{"formula": "BiSb3P4Pt4", "sg": "F-43m, #216", "xc": "ML-r2SCAN", "interband ε2 (2 eV)": 23.0}
{"formula": "AgB3Te4", "sg": "Amm2, #38", "xc": "ML-r2SCAN+rVV10", "interband ε2 (2 eV)": 5.61}
{"formula": "Fe3Ba", "sg": "I4/mmm", "xc": "ML-r2SCAN", "interband ε2 (2 eV)": 13.9}
{"formula": "CuAu4Zn7", "sg": "P-1, #2", "xc": "ML-r2SCAN", "interband ε2 (2 eV)": 19.6}
{"formula": "LaErPt", "sg": "P6/mmm, #191", "xc": "ML-r2SCAN", "interband ε2 (2 eV)": 18.0}
{"formula": "La2AgGa4Mg3", "sg": "P-4m2, #115", "xc": "ML-r2SCAN", "interband ε2 (2 eV)": 20.2}
{"formula": "YCo2Sb2", "sg": "P4/nmm, #129", "xc": "ML-r2SCAN", "interband ε2 (2 eV)": 14.5}
{"formula": "Ga8AlCo2", "sg": "C2/m", "xc": "ML-r2SCAN", "interband ε2 (2 eV)": 33.9}